Surrogate-model predictions (not calculations):

ML-r2SCAN+rVV10 predicts that a neutral vacant Sc site (Va_Sc) in ScSb₃Te₆ (space group R-3m, #166) (scandium chemical potential at its upper limit) has an E_f of 4.7 eV.